Approximate values: calculated results with some random noise added.

Approximate HSE06 | C on S's site next to Nb on Mo's site in 2H-MoS2 (P63/mmc) | (-/2-) defect level below the bottom of the conduction band | about 0.62 eV
Approximate HSE06 | F on O's site next to a vacancy of Sn in rutile SnO2 (P42/mnm) (remark: F_O–v_Sn can rearrange into a lower defect) | (2-/3-) defect level above the top of the valence band | 2.15 eV
Approximate r2SCAN+rVV10 W_sep for the cubic TiC(100)/cubic InP(100) interface (remark: this method failed a lab check: work of separation): about 1.46 J m⁻².
The approximate HSE06 with spin–orbit coupling data give the VBO (InAs − InAs0.125P0.875) for InAs/InAs0.125P0.875 on InP(110) as about 0.50 eV.
The acceptor ionization energy (0/-) obtained with approximate HSE06 for Be on B's site next to C on B's site in h-BN (P63/mmc) is about 4.7 eV.
Approximate r2SCAN (VASP, relaxed) segregation energy E_seg from the bulk for substitutional Se on the Si site (site 5, 7 Ti and 1 Ge neighbors) in the amorphous Ti0.50(Si,Ge)0.50 contact film on Si0.5Ge0.5 (sample 21): -2.6 eV.
Modelling interfacial Cl_i in GaP/Si(001) (2D concentration of 1.69×10¹⁴ atoms per cm²) with approximate HSE06, one finds that the energy change on moving the impurity from bulk silicon to the interface is -0.1 eV.
As for P on Ge's site next to a vacancy of Ge in alpha-quartz GeO2 (P3121) (remark: the host may rearrange around P_Ge–v_Ge(+1); the host may rearrange around P_Ge–v_Ge(0); P_Ge–v_Ge can rearrange into a lower defect), the (+/0) defect level above the top of the valence band with approximate r2SCAN comes out at about 2.1 eV.
For a system consisting of the rhombohedral B(11-20)/tetragonal InGaP2(100) [zincblende (110)] interface, the approximate r2SCAN+rVV10 with HSE06 band edges VBO (B − InGaP2) is 0.5 eV.
The approximate r2SCAN result for the binding energy (N(O)^{•} + Ti(Hf)^{×} ⇌ (N(O)–Ti(Hf))^{•}, positive means attraction) of N on O's site next to Ti on Hf's site in HfSiO4 (I41/amd) is 0.4 eV.
As for Sb3Si in contact with a-Al2O3 (remark: a learned potential made the glass), the unrelaxed work of separation with approximate r2SCAN comes out at 0.93 J m⁻².
The approximate r2SCAN+rVV10 with HSE06 band edges result for the CBO (Mg3Sb2 − VS4) of the α-Mg3Sb2(0001)/monoclinic VS4(11-1) interface is about 0.46 eV.
We consider the monoclinic LuNbO4(010)/rhombohedral GeSb2Te4(0001) interface, for which the approximate r2SCAN+rVV10 with HSE06 band edges VBO (LuNbO4 − GeSb2Te4) is about -4.37 eV.
As for the C(N)-Sc(Ga) associate in gallium mononitride, the binding energy (C(N)′ + Sc(Ga)^{×} ⇌ (C(N)–Sc(Ga))′, positive means attraction) with approximate HSE06 comes out at -0.1 eV.
Within the approximate r2SCAN (Ansatz, on a learned potential's structure, mesh ang: 32) approximation, the segregation energy per defect for a (10-12) grain boundary in Ru with S substituted at the small-volume site takes the value -1.6 eV.
For the energy change on moving the impurity from bulk germanium to the interface for a substitutional Se impurity (Ge or Si site) at the Ge-on-Si(111) interface (2D concentration of 1.95×10¹⁴ atoms per cm²), the approximate HSE06 value is about -0.14 eV.
With approximate HSE06 with spin–orbit coupling, the CBO (In0.375Ga0.625P − In0.1875Ga0.8125P) for the junction between InGaP (In fraction 0.1875) and InGaP (In fraction 0.375), pseudomorphic on GaAs(110) is -0.2 eV.
